ML-r²SCAN+rVV10 gives Cs3K2SnP3 in Cmce (remark: without LO-TO splitting) a top optical phonon of 301 cm⁻¹.